Estimates, from a fitted model

# ML-estimated Debye characteristic temperature [K]; ML-estimated volume per atom [Å³]; ML-estimated heat of formation [eV/atom]; ML-estimated incompressibility [GPa]; ML-estimated Young's modulus E [GPa]
Nb2GaCo: 379 15.31 -0.35 193 216
YFeAl: 348 18.74 -0.35 85 116
Pd5AlGe: 313 14.74 -0.62 166 174
Ca2PC: 351 22.5 -0.73 48.3 59
LaAl2Ni5: 370 14.44 -0.51 127 155
Mo5Si1.04P1.96: 461 14.14 -0.49 253 316
Au12Ga4S13 (I-43m, No. 217): 149 21.2 -0.29 50.1 37.8
Al8Co17Cr17Cu8Fe17B33 (Fm-3m, No. 225): 632 9.53 -0.32 217 324
Zr2Cu0.9Fe0.1: 283 19.17 -0.11 109 108
Ce2FeP4 (P4/nmm, No. 129): 339 19.67 -1.20 91 131
FeCu7: 335 11.96 0.08 139 140
SrAg2SiSe4: 183 24.7 -0.85 44.6 41.4
Al4S3: 443 19.77 -0.89 55 83
NbFeRhGa: 372 14.00 -0.45 214 224
BTaTi: 509 13.03 -0.66 216 361
AuGa3: 215 18.24 -0.16 81 71
MgSbPt2: 203 16.94 -0.65 147 108
Cd2Ir2O7 pyrochlore: 409 11.82 -1.06 202 189
CoPd5: 302 14.24 -0.03 186 169
Lu0.61Zr0.39: 198 27.0 -0.12 59 75
Y2PbC: 272 22.7 -0.65 78 113
CrVP: 596 12.22 -0.70 190 307
RbZnBi: 159 34.7 -0.35 25.0 35.2
La3(Si3Ru4)2: 379 16.84 -0.74 154 206
SrHo2Te4: 184 33.7 -1.68 42.4 54
Mn6W6Te: 326 14.47 0.02 184 229
LaSn9Ge3Pt4: 193 22.0 -0.50 100 74
Hg2MgO2Ti (F-43m, No. 216): 264 14.47 -1.63 100 118
HoTa6Sn6 (P6/mmm, No. 191): 310 20.8 -0.26 134 197
Fe0.5Ga0.5F3: 426 12.21 -2.77 29.5 87
SrNi1.52Al3.5Ga1.5: 384 17.76 -0.49 83 124
Ca3Ta2ZnO9: 430 12.14 -3.14 150 181